# Machine-learning estimates for known or invented materials

Within ML-r²SCAN+rVV10 with HSE06 band edges, GdAlO3(110)/BaNiO3(11-20) (remark: 4f levels left out) is found to have a conduction band offset (GdAlO3 relative to BaNiO3) of 4.13 eV.
lanthanum copper calcium sulfide (LaCuCaS3) (Cc) (for T = 300 K) was studied in ML-r2SCAN, where its 4ph percentage of the scattering rate of heat-carrying modes equals 10.3.
the Mg-Au-Ga compound Mg2Au8Ga (C2/m) was studied in ML-r2SCAN, where its average interband contribution to Im(ε) in the 800–2500 nm range equals 52.4.
the Ce-Au-Al compound CeAuAl (Pnma) was studied in ML-r2SCAN, where its T_Debye equals 221 K.